Surrogate-model predictions

{"formula": "I41/amd TiO2(101) on R-3m RbSmO2(10-14)", "xc": "ML-r2SCAN+rVV10", "work of separation [J/m²]": 1.11}
{"formula": "TbZn (111) (Pm3̄m)/ScB₂ (101̄1) (P6/mmm) interface", "xc": "ML-r2SCAN+rVV10", "work of separation [J/m²]": 2.59}
{"formula": "Al (001) deposited on zircon-structured ZrSiO₄ (101)", "xc": "ML-r2SCAN+rVV10", "remark": "this method failed a lab check: a work of adhesion's change between two substrates", "work of separation [J/m²]": 1.39}
{"formula": "Pbcn Mo2C(111) on Cmcm CaAg(111)", "xc": "ML-r2SCAN+rVV10", "work of separation [J/m²]": 2.34}
{"formula": "Fm-3m Yb(111) on I41/amd Sn(101)", "xc": "ML-r2SCAN+rVV10", "work of separation [J/m²]": 1.84}
{"formula": "Ti₆O (101̄0) (P3̄1c)/W₂C (010) (Pbcn) interface", "xc": "ML-r2SCAN+rVV10", "work of separation [J/m²]": 6.85}
{"formula": "I4/mcm Mo2B(001) on Fm-3m LaMg3(110)", "xc": "ML-r2SCAN+rVV10", "work of separation [J/m²]": 2.88}
{"formula": "Sb₂Te (0001) (P3̄m1)/Sr₂ZnN₂ (001) (I4/mmm) interface", "xc": "ML-r2SCAN+rVV10", "remark": "this method failed a lab check: work of separation", "work of separation [J/m²]": 0.55}